crystal	symmetry	system	theory	vacuum work function [eV]
Ti3O	P-31c	(0001) surface	ML-r2SCAN meta-GGA	4.36